Predictions of a model fitted to DFT for real and hypothetical materials (not first-principles results).

* Al5As2PSe3 in Pmm2: ML-r²SCAN binding energy E_pol of a hole polaron 37 meV
* NaKTeCl6 in R-3m: ML-r2SCAN + SOC r²SCAN bandgap including SOC 2.87 eV
* CuLiF4 in I4/mcm, at a temperature of 300 K: ML-r²SCAN wave-like tunneling share of κL in percent 18.7
* ScKSe3 in C2/m: ML-r2SCAN+rVV10 shifted to the HSE06 gap estimated blueshift of the absorption onset from the bandgap 0.476 eV
* cubic CdSe(111)A deposited on rhombohedral Sr2NBr(0001), fit 2: ML-r2SCAN+rVV10 with HSE06 band edges CBO (CdSe − Sr2NBr) -1.73 eV
* AuCaSb in I41md: ML-r2SCAN+rVV10 minimum unscreened plasma frequency 1.12 eV
* La2SnTe3 in Immm: ML-r2SCAN+rVV10 ε2^inter(5 eV) 9.2
* Sr3Ca3GeO8 in P-42m, (110) surface: ML-r²SCAN directionally averaged tensile surface stress 0.16 N/m
* C16H15NO3S2 in P-1: ML-r2SCAN+rVV10 average speed of sound 2.12 km/s
* NbY3O7 in P-1: ML-r2SCAN shifted to the HSE06 gap absorption coefficient at 589 nm from direct transitions 0.0 per μm
* RuNiSc4 in P4/mmm: ML-r²SCAN Debye temperature θD 361 K
* Sn2In2Hf6Ca2O21 in R3m: ML-r2SCAN shifted to the HSE06 gap photovoltaic efficiency limit of a 0.5 μm film from direct optical transitions 0.0 %